Q: What does ML-r2SCAN give for Mn$_{21}$Nb$_3$Zn$_{16}$Ga$_{14}$Ge$_2$ (C2/m)?
A: The bulk modulus is 94 GPa.

Q: What does ML-r2SCAN give for Mg2Sc8CuNiIr4 (R-3m)?
A: The bulk modulus is 118 GPa.

Task: estimate the ML-r2SCAN result for Ba$_{15}$YZr$_2$MnZn$_{12}$ (Pnma).
Answer: bulk modulus 20.5 GPa

Task: estimate the ML-r2SCAN result for TiTaZnN (R$\bar{3}$m).
Answer: bulk modulus 185 GPa

Task: estimate the ML-r2SCAN result for Ca$_2$In$_3$VS$_8$ (R$\bar{3}$m).
Answer: bulk modulus 67 GPa

Task: estimate the ML-r2SCAN result for Ti5In2Ni (I4/mmm).
Answer: bulk modulus 114 GPa

Q: What does ML-r2SCAN+U give for Li$_4$MnCl$_6$F (I$\bar{4}$m2)?
A: The bulk modulus is 29.8 GPa.

Task: estimate the ML-r2SCAN result for Sc$_4$MgPdZn$_2$ (R$\bar{3}$m).
Answer: bulk modulus 79 GPa

Task: estimate the ML-r2SCAN result for Y$_6$UIn$_2$Co$_2$B$_3$ (Amm2).
Answer: bulk modulus 73 GPa

Task: estimate the ML-r2SCAN result for Rh$_3$V$_4$O$_{12}$ (P1).
Answer: bulk modulus 227 GPa

Q: What does ML-r2SCAN give for Y$_{13}$Hf$_{16}$N$_{30}$ (P$\bar{3}$m1)?
A: The bulk modulus is 218 GPa.

Q: What does ML-r2SCAN give for Fe$_8$CuRu$_3$Pt$_{17}$ (R3)?
A: The bulk modulus is 234 GPa.